Properties predicted by machine learning (not simulated directly).

ML-RPBE gives the (210) facet of MnCo10Ga9 (I4/m, tetragonal) a hydrogen adsorption energy calculated with the RPBE functional of -0.56 eV.
ML-RPBE predicts that the (210) surface of TiNb2Mo (Fm-3m) has a RPBE-calculated adsorption energy E_ads for CO of -2.44 eV.
ML-RPBE predicts that the (311) facet of Cu2MnSn (Fm-3m, cubic) has a hydrogen adsorption energy calculated with the RPBE functional of -0.16 eV.
ML-r2SCAN meta-GGA predicts that the (100) facet of Ta6Nb6In5O32 (P2/m, monoclinic) has an E_ads(H) from r2SCAN of -0.03 eV.
ML-r2SCAN meta-GGA gives the (0001) facet of ZrTiBeN (R3m, rhombohedral) an E_ads(F) from r2SCAN of -3.14 eV.
ML-r2SCAN meta-GGA gives the (001) facet of Fe5B2Sb (I4/mcm, tetragonal) a ΔE_ads(COOH) at the r²SCAN level of -0.95 eV.
an ML model of the study of adsorption in HSE06 (starting from r2SCAN's structures) gives the (100) facet of In26CN27 (F-43m, cubic) a DFT-HSE06 adsorption energy of atomic hydrogen of -1.72 eV.
ML-RPBE predicts that the (114) facet of Tm2Si2O7 (I41/amd, tetragonal) has a RPBE-calculated adsorption energy E_ads for CO of -0.50 eV.
ML-RPBE predicts that the (112) facet of Y11Si10 (I4/mmm, tetragonal) has a nitrogen adsorption energy calculated with the RPBE functional of -1.90 eV.
ML-r2SCAN meta-GGA predicts that the (130) facet of Zr4SiN2 (Cmcm, orthorhombic) has a ΔE_ads(H2O) at the r²SCAN level of -1.32 eV.
an ML model of the study of adsorption in HSE06+D4 (starting from r2SCAN+rVV10's structures) predicts that the (100) facet of Sr3AlAs3 (Pnma, orthorhombic) has a HSE06-D4 Ead of S of -1.15 eV.
ML-RPBE predicts that the (001) facet of Zr3Re2La (P4/mmm, tetragonal) has a chlorine adsorption energy calculated with the RPBE functional of -2.56 eV.
ML-r2SCAN meta-GGA gives the (001) facet of FeTa3N2 (P4/nmm, tetragonal) an E_ads(H) from r2SCAN of -0.12 eV.
an ML model of the study of adsorption in HSE06 (starting from r2SCAN's structures) gives the (01-11) facet of CuHf4S8 (P3m1, trigonal) a DFT-HSE06 adsorption energy of atomic nitrogen of 0.40 eV.
an ML model of the study of adsorption in HSE06+D4 (starting from r2SCAN's structures) gives the (010) facet of Nb5VHf3 (C2/m, monoclinic) a HSE06-D4 Ead of H of -1.26 eV.
ML-r2SCAN meta-GGA gives the (10-1) facet of Fe3S4 (C2/m, monoclinic) an E_ads(H) from r2SCAN of 0.08 eV.
ML-r2SCAN meta-GGA gives the (11-21) facet of WNiSc (P-62m, hexagonal) an E_ads(O) from r2SCAN of -3.02 eV.
ML-RPBE gives the (011) facet of PdGa (Pnma, orthorhombic) a carbon adsorption energy calculated with the RPBE functional of 4.23 eV.
ML-RPBE gives the (310) facet of MnBi2 (Cmcm, orthorhombic) a hydrogen adsorption energy calculated with the RPBE functional of 0.32 eV.
an ML model of the study of adsorption in HSE06+D4 (starting from r2SCAN's structures) gives the (0001) surface of MgCd4O5 (P31c) a HSE06-D4 Ead of H of -0.88 eV.
ML-RPBE gives the (0001) facet of Sc4Rh2AuIn (R-3m, rhombohedral) a sulfur adsorption energy calculated with the RPBE functional of -2.57 eV.
ML-RPBE predicts that the (110) facet of Sn5Fe3 (P4/mmm, tetragonal) has a hydrogen adsorption energy calculated with the RPBE functional of -0.19 eV.
an ML model of the study of adsorption in HSE06+D4 (starting from r2SCAN's structures) gives the (311) surface of TiSi2 (Fddd) a HSE06-D4 adsorption energy of CH3 of 0.01 eV.
ML-r2SCAN meta-GGA gives the (100) facet of AlGaFe2Si (Cmm2, orthorhombic) an E_ads(O) from r2SCAN of -1.14 eV.